ML-HSE06 hybrid DFT gives GaGeLi2O3P in Pmn2_1 an estimated band gap of 3.2 eV.
ML-HSE06 hybrid DFT gives BaCoSbZn in P4/nmm an estimated band gap of 0.0 eV.
ML-HSE06 hybrid DFT gives AgC2La5O7S5 in Pnma an estimated band gap of 3.4 eV.
ML-HSE06 hybrid DFT predicts that Sr4SbPO in I4mm has an estimated band gap of 1.8 eV.
ML-HSE06 hybrid DFT gives CsGd2RbSe4 in P-1 an estimated band gap of 2.8 eV.
ML-HSE06 hybrid DFT predicts that Cs2VOF4·H2O in C2/c has an estimated band gap of 4.2 eV.
ML-HSE06 hybrid DFT predicts that Be2SSe in P-4m2 has an estimated band gap of 3.4 eV.
ML-HSE06 hybrid DFT gives Ga2MoS4 in P3 an estimated band gap of 1.7 eV.
ML-HSE06 hybrid DFT gives magnesium selenate in I4_1/amd an estimated band gap of 5.4 eV.
ML-HSE06 hybrid DFT gives C15H12Cl2O in Cc an estimated band gap of 3.8 eV.
ML-HSE06 hybrid DFT predicts that Fe3Ni3Sn6Y6Zr in I4/mmm has an estimated band gap of 0.0 eV.
ML-HSE06 hybrid DFT predicts that Mg31HgSe31 in P4mm has an estimated band gap of 2.3 eV.
ML-HSE06 hybrid DFT predicts that AlBiMg4Se8 in Pm has an estimated band gap of 1.0 eV.
ML-HSE06 hybrid DFT gives OsSb3In8Zn4As16 in I-4m2 an estimated band gap of 0.0 eV.
ML-HSE06 hybrid DFT predicts that As2GaO5 in P-1 has an estimated band gap of 4.7 eV.
ML-HSE06 hybrid DFT predicts that Ca6Ce3Mn5O17 in Pnma has an estimated band gap of 2.0 eV.
ML-HSE06 hybrid DFT gives MgTe4TiZn in I-4 an estimated band gap of 1.5 eV.
ML-HSE06 hybrid DFT predicts that NbSSb in R-3m has an estimated band gap of 0.0 eV.
ML-HSE06 hybrid DFT gives Ag2HgS2SiTe2 in C2 an estimated band gap of 1.2 eV.
ML-HSE06 hybrid DFT predicts that Na6Sn2Br2Cl2O3 in P-3m1 has an estimated band gap of 3.3 eV.
ML-HSE06 hybrid DFT gives CaTiO3 in P63/mmc an estimated band gap of 3.2 eV.
ML-HSE06 hybrid DFT gives Ag5As6S5Se9Sn10 in R-3m an estimated band gap of 0.0 eV.
ML-HSE06 hybrid DFT gives As2CdO8Ti in C2/m an estimated band gap of 4.0 eV.
ML-HSE06 hybrid DFT gives Se4Yb2Zn in Fd-3m an estimated band gap of 1.0 eV.